{"formula": "ScSb on AlP(110)", "xc": "ML-r2SCAN", "interface energy [J/m²]": 0.63}
{"formula": "HfC/AlN (0001) stack", "xc": "ML-r2SCAN", "interface energy [J/m²]": 1.73}
{"formula": "Hf₅Sn₃/GaAs (001) stack", "xc": "ML-r2SCAN", "interface energy [J/m²]": 0.00}
{"formula": "Zr₅Ge₃/Cd₂SeTe (001) stack", "xc": "ML-r2SCAN", "interface energy [J/m²]": -0.18}
{"formula": "LaSn3 on ZnSe(110)", "xc": "ML-r2SCAN", "interface energy [J/m²]": -0.33}
{"formula": "Ir on InAs(001)", "xc": "ML-r2SCAN", "interface energy [J/m²]": 1.09}
{"formula": "Mo₃Ge/ZnO (101̄0) stack", "xc": "ML-r2SCAN", "interface energy [J/m²]": 1.58}
{"formula": "PdGa/InAlP₂ (001) stack", "xc": "ML-r2SCAN", "interface energy [J/m²]": 0.90}
{"formula": "LaRh₃/Ga₂AsSb (110) stack", "xc": "ML-r2SCAN", "interface energy [J/m²]": -0.48}
{"formula": "LaRu₂/AlGaSb₂ (001) stack", "xc": "ML-r2SCAN", "interface energy [J/m²]": -1.05}
{"formula": "Ni₃Si/Ga₂AsSb (110) stack", "xc": "ML-r2SCAN", "interface energy [J/m²]": 1.05}
{"formula": "TiTe on GaN(000-1)", "xc": "ML-r2SCAN", "interface energy [J/m²]": -0.86}
{"formula": "MgAg/diamond (001) stack", "xc": "ML-r2SCAN", "interface energy [J/m²]": 4.21}
{"formula": "YSi on GaAs(110)", "xc": "ML-r2SCAN", "interface energy [J/m²]": -0.60}
{"formula": "ScCo/AlAs (110) stack", "xc": "ML-r2SCAN", "interface energy [J/m²]": 0.24}
{"formula": "CaAu₅/6H-SiC (0001) stack", "xc": "ML-r2SCAN", "interface energy [J/m²]": 1.21}